Machine-learning estimates, not calculations

Fm-3m Rh(110) on F-43m TiCoSb(110); surrogate r2SCAN+rVV10 (remark: this method failed a lab check: work of separation); work of separation 3.9 J/m²